Surrogate-model predictions

We ran surrogate r²SCAN+rVV10 on Pm-3m TlCl(100) on I4/mcm Ba3SiO5(001) and found that its separation work is 1.1 J m-2.